Machine-learning estimates, not calculations

Calculations on the hydrogen–gallium complex (H_{i}–Ga_{La}) in A-lanthanum oxide with estimated HSE yield a pairing energy for (Ga_{La}-H_{i})^3- formed from Ga_{La}^2- + H_{i}^- (positive if bound) of 0.16 eV.
Calculations on the chromium–phosphorus complex (Cr_{i}–P_{Si}) in diamond cubic silicon with estimated HSE (remark: shallow levels aren't counted) yield an ε(+/0) − Ev of 1.11 eV.
Calculations on v_{C}-mediated Sc_{C} diffusion in rock-salt tantalum carbide (#225) with estimated r²SCAN yield a migration barrier of 4.1 eV.
With surrogate HSE, we obtain for the chromium–phosphorus complex (Cr_{i}–P_{S}) in 2H-molybdenum disulfide a pairing energy for (P_{S}-Cr_{i})^+ formed from P_{S}^- + Cr_{i}^2+ (positive if bound) of 1.19 eV.
With ML-HSE, we obtain for the magnesium–carbon complex (Mg_{Sn}–C_{O}) in rutile tin dioxide a pairing energy for (C_{O}-Mg_{Sn})^2+ formed from C_{O}^4+ + Mg_{Sn}^2- (positive if bound) of 4.53 eV.
Calculations on the hydrogen–scandium complex (H_{i}–Sc_{C}) in diamond (carbon) with ML-predicted HSE (remark: shallow levels aren't counted) yield an ε(+/0) − Ev of 0.72 eV.
With ML-estimated HSE, we obtain for La on Al's site next to Si on O's site in alpha-Al2O3 (R-3c) (remark: shallow levels aren't counted) an ε(−/2−) − Ev of 5.33 eV.
With surrogate r²SCAN, we obtain for interstitial iron (Fe_{i}) diffusion in monoclinic hafnium oxide (#14) (net charge 0) a migration barrier of 2.33 eV.